According to ML-r²SCAN0, InYB2O6 [C2/m] (remark: without LO-TO splitting) has a maximum zone-center phonon frequency (no LO-TO splitting) of 1308 cm⁻¹.